Machine-learning estimates, not calculations

Crystal, Functional, Remark, Work of separation [J/m²]
tetragonal SrS₂ (112) grown on orthorhombic Sn₂S₃ (001), surrogate r²SCAN+rVV10, -, 0.41
C54-type TiSi₂ (010) covered by Cu (001), surrogate r²SCAN+rVV10, "this method has passed no lab check, and failed one on pairs that react", 3.31